| Formula | Space group | Theory | Result |
|---|---|---|---|
| Cr9Mn2 | R32 | ML-DFT (r2SCAN) | Debye temperature TD 499 K |
| HgCo2Mn2O8 | Imm2 | ML-r²SCAN+U | S-wave velocity VS 3.1 km/s |